Estimated by a model fitted to DFT

compound & system & theory & remark & result \\
\hline
monoclinic hafnia & complex of a Mo substitutional on Hf and an O self-interstitial & surrogate HSE06 hybrid DFT & shallow levels aren't counted & transition level above valence band (0/-1) 3.1 eV \\
4H-silicon carbide & complex of a vanadium substitutional on C and Be at an interstitial site & surrogate HSE06 hybrid DFT & - & binding energy (positive if they attract) (Fermi level at the conduction band's bottom) 1.06 eV \\
c-silicon & complex of a substitutional B dopant and N at an interstitial site & ML-estimated HSE06 hybrid DFT & - & binding energy (positive if they attract) (Fermi level at the valence band's top) 1.24 eV \\